Task: estimate the ML-r2SCAN+rVV10 result for orthorhombic ZnGdNaSe$_{3}$ in No. 63.
Answer: characteristic Debye temperature Θ 192 K

Q: What does ML-r2SCAN give for monoclinic AlMg$_{11}$Ba in No. 12?
A: The characteristic Debye temperature Θ is 393 K.

Task: estimate the ML-r2SCAN result for SrCaMg2Sn2 in P-3m1.
Answer: characteristic Debye temperature Θ 292 K

Q: What does ML-r2SCAN give for YCoIr2Rh2 in Imma?
A: The characteristic Debye temperature Θ is 337 K.

Q: What does ML-r2SCAN give for Sr5W2O8 in I4/mmm?
A: The characteristic Debye temperature Θ is 404 K.

Task: estimate the ML-r2SCAN result for monoclinic Zn$_{2}$Sr$_{3}$Ge$_{2}$ in No. 12.
Answer: characteristic Debye temperature Θ 244 K

Q: What does ML-r2SCAN give for tetragonal Cu$_{5}$AgPt$_{4}$ in No. 123?
A: The characteristic Debye temperature Θ is 275 K.

Q: What does ML-r2SCAN give for cubic TlHfRb$_{3}$O$_{4}$ in No. 227?
A: The characteristic Debye temperature Θ is 195 K.